ML estimates for possibly hypothetical materials (not first-principles results)

When a (112)-oriented surface of Ni3Sb (I4/mmm) is calculated with ML-DFT-r2SCAN, the directionally averaged tensile surface stress is 3.14 N/m.
We ran ML-DFT-r2SCAN on a (10-10)-oriented surface of aluminum arsenate (P6_222) and found that its directionally averaged tensile surface stress is 1.25 N/m.
When a (110)-oriented surface of CaSi(PO4)2 (C2/c) is calculated with ML-DFT-r2SCAN, the directionally averaged tensile surface stress is 1.10 N/m.
We ran ML-DFT-r2SCAN on the (010) surface of CrP2 (Cmc21) and found that its directionally averaged tensile surface stress is 1.20 N/m.
When a (20-1)-oriented surface of In2Ga4Si3Se3 (C2/m) is calculated with ML-DFT-r2SCAN, the directionally averaged tensile surface stress is 0.18 N/m.
We ran ML-DFT-r2SCAN on a (0001)-oriented surface of Hf3Zr14Zn3SiRu15 (P-3m1) and found that its directionally averaged tensile surface stress is 1.77 N/m.
When the (015) surface of K2IrOCl5 (Pnma) is calculated with ML-r2SCAN+rVV10, the directionally averaged tensile surface stress is 0.05 N/m.
We ran ML-DFT-r2SCAN on a (11-20)-oriented surface of Ti6Ir5Ga (R3m) and found that its directionally averaged tensile surface stress is 2.81 N/m.
We ran ML-DFT-r2SCAN on a (001)-oriented surface of VAlAs (P4/nmm) and found that its directionally averaged tensile surface stress is 1.90 N/m.
When a (101)-oriented surface of V2Au3 (P4/nmm) is calculated with ML-DFT-r2SCAN, the directionally averaged tensile surface stress is 1.06 N/m.
We ran ML-DFT-r2SCAN on a (101)-oriented surface of GaAg2Al (Pnma) and found that its directionally averaged tensile surface stress is 0.87 N/m.
When a (211)-oriented surface of V2Ir (I4/mcm) is calculated with ML-DFT-r2SCAN, the directionally averaged tensile surface stress is 1.89 N/m.
When a (10-12)-oriented surface of SrCaMoF6 (P-31c) is calculated with ML-r2SCAN+U, the directionally averaged tensile surface stress is 0.20 N/m.
When a (101)-oriented surface of Cs20Ga2Te6As3S9 (P1) is calculated with ML-DFT-r2SCAN, the directionally averaged tensile surface stress is 0.12 N/m.
When a (101)-oriented surface of YNi2P2 (I4/mmm) is calculated with ML-DFT-r2SCAN, the directionally averaged tensile surface stress is 1.43 N/m.
When a (101)-oriented surface of Ta6Mn9Au (Immm) is calculated with ML-DFT-r2SCAN, the directionally averaged tensile surface stress is 0.92 N/m.
We ran ML-DFT-r2SCAN on a (110)-oriented surface of AlGa3 (I4_122) and found that its directionally averaged tensile surface stress is 0.74 N/m.
When a (110)-oriented surface of Hg2ZnTeSe2 (Cmc2_1) is calculated with ML-r2SCAN+rVV10, the directionally averaged tensile surface stress is 0.26 N/m.
We ran ML-DFT-r2SCAN on a (001)-oriented surface of La2Cu2N3 (C2/m) and found that its directionally averaged tensile surface stress is 1.12 N/m.
When the (010) surface of YZr2Sc3Ti6 (P-1) is calculated with ML-DFT-r2SCAN, the directionally averaged tensile surface stress is 0.91 N/m.
We ran ML-DFT-r2SCAN on a (100)-oriented surface of HoMgGaNi4W (P4_2mc) and found that its directionally averaged tensile surface stress is 1.56 N/m.
When a (11-20)-oriented surface of Na6FeSe4 (P6_3mc) is calculated with ML-r2SCAN+U, the directionally averaged tensile surface stress is 0.01 N/m.
We ran ML-DFT-r2SCAN on a (172)-oriented surface of Sn2ClF3 (Cmcm) and found that its directionally averaged tensile surface stress is 0.00 N/m.
When a (10-1)-oriented surface of AgBa2GaS4 (P2_1/m) is calculated with ML-r2SCAN+rVV10, the directionally averaged tensile surface stress is 0.23 N/m.
When a (103)-oriented surface of YCo2Al2 (I4/mmm) is calculated with ML-DFT-r2SCAN, the directionally averaged tensile surface stress is 0.44 N/m.
When the (10-10) surface of ScP (P63/mmc) is calculated with ML-DFT-r2SCAN, the directionally averaged tensile surface stress is 0.58 N/m.
We ran ML-r2SCAN+rVV10 on a (001)-oriented surface of Cr2Sb4S13 (P-1) and found that its directionally averaged tensile surface stress is 0.10 N/m.
When the (130) surface of Ba3Ga4As2O13 (C2/m) is calculated with ML-DFT-r2SCAN, the directionally averaged tensile surface stress is 0.24 N/m.
We ran ML-DFT-r2SCAN on a (100)-oriented surface of Zr3Cu4Ge4 (Immm) and found that its directionally averaged tensile surface stress is 2.02 N/m.
When a (100)-oriented surface of La3Ni4Pd2 (C2/m) is calculated with ML-DFT-r2SCAN, the directionally averaged tensile surface stress is 1.10 N/m.
When a (010)-oriented surface of Au2InAlTe4 (I222) is calculated with ML-DFT-r2SCAN, the directionally averaged tensile surface stress is 0.24 N/m.
We ran ML-DFT-r2SCAN on a (104)-oriented surface of Ru6AuGe (P4/mmm) and found that its directionally averaged tensile surface stress is 3.23 N/m.